Mn-Cr-Al compound Mn2Cr3Al3 [Immm] by ML-r2SCAN → Drude plasma frequency 2.36 eV
YPdGa2Al4 [P4/mmm] by ML-r2SCAN → Drude plasma frequency 4.48 eV
Nb2Co3Te8Mo2Se8 [P422] by ML-r2SCAN+rVV10 → Drude plasma frequency 1.12 eV
Ni-Pt-Ga compound NiPtGa4 [P4/mmm] by ML-r2SCAN → Drude plasma frequency 7.71 eV
CuPt2As4 (copper platinum arsenide) [C2/m] by ML-r2SCAN → Drude plasma frequency 4.45 eV
La-Mn-In-Ag compound La6MnIn3Ag2 [I222] by ML-r2SCAN → Drude plasma frequency 1.95 eV
Zr-Ni-Zn compound Zr4Ni2Zn5 [Pmm2] by ML-r2SCAN → Drude plasma frequency 3.12 eV
Cu4Ni5 [I-43m] by ML-r2SCAN → Drude plasma frequency 4.59 eV
TaCu2Ge4Pt4Rh [P-4m2] by ML-r2SCAN → Drude plasma frequency 3.60 eV
La-Mg-Ga compound La3Mg2Ga [Cmmm] by ML-r2SCAN → Drude plasma frequency 2.67 eV
Ta-Mn-Fe compound Ta4MnFe [P4/mmm] by ML-r2SCAN → Drude plasma frequency 4.74 eV
Zn-Zr-Pd compound Zn2ZrPd8 [P1] by ML-r2SCAN → Drude plasma frequency 3.31 eV